A fitted model's guesses for real and hypothetical materials (not calculations):

At the ML-HSE06 hybrid DFT level, Mg2ZnCr3S8 (I-4m2, no. 119) shows an estimated band gap of 0.54 eV.
According to ML-HSE06 hybrid DFT, Y2HgGe (Fm-3m) has an estimated band gap of 0.00 eV.